Estimated by a model fitted to DFT

{"formula": "P6₃/mmc hafnium(101̄1)/R3̄m Bi₃Se₄(0001)", "xc": "estimated r²SCAN+rVV10", "work of separation [J/m²]": 3.29}
{"formula": "P6₃/mmc Pt₂B(0001)/Pnma nickel germanide (011)", "xc": "estimated r²SCAN+rVV10", "work of separation [J/m²]": 2.81}
{"formula": "I4/mmm TaNi2(112) on I41/amd HfSiO4(110)", "xc": "estimated r²SCAN+rVV10", "remark": "this method failed a lab check: work of separation", "work of separation [J/m²]": 1.29}
{"formula": "P63/mmc CaIn2P2(10-12) on I4/mmm Sr3Ti2O7(001)", "xc": "estimated r²SCAN+rVV10", "work of separation [J/m²]": 0.99}
{"formula": "P4/mmm iron platinum (100)/Fddd scandium(III) sulfide (001)", "xc": "estimated r²SCAN+rVV10", "remark": "this method failed a lab check: work of separation", "work of separation [J/m²]": 1.73}
{"formula": "C2/m Ni₃Sn₄(100)/Pm3̄m TiRu(110)", "xc": "estimated r²SCAN+rVV10", "work of separation [J/m²]": 3.35}
{"formula": "P4/mmm TaRu(110) on Ccce AuSn4(001)", "xc": "estimated r²SCAN+rVV10", "work of separation [J/m²]": 2.61}
{"formula": "Pm-3m VRh3(100) on Cmce CoGe2(201)", "xc": "estimated r²SCAN+rVV10", "work of separation [J/m²]": 4.25}